1. H in Cu at 900 K: ML-DFT-r2SCAN Gibbs energy of GB segregation -0.19 eV
2. fcc Au(111)/rock-salt NiO(100) interface: ML-r2SCAN+rVV10 with HSE06 band edges (remark: this method failed a lab check) Schottky barrier Φ_n 2.95 eV